Machine-learning estimates, not calculations

HfSiO4 [I41/amd], single F atom replacing O as a nearest neighbour of interstitial K by ML-predicted HSE06 → binding energy (Fermi level at the valence band's top) -0.25 eV
wurtzite ZnO [P63mc], first-neighbour pair formed by a single Ga atom replacing Zn and an extra Zn atom between lattice sites by estimated HSE06 → binding energy for Ga_Zn(+1) + Zn_i(+2) → Ga_Zn–Zn_i(+3) -1.06 eV
rock-salt MgO, Cu on Mg's site next to Hf on Mg's site by ML-HSE06 → binding energy (positive if they attract) (between neutral defects) 2.92 eV
β-Ga2O3, interstitial Li beside Hf substituting for Ga by ML-estimated HSE06 → binding energy for Hf_Ga(+1) + Li_i(+1) → Hf_Ga–Li_i(+2) -0.39 eV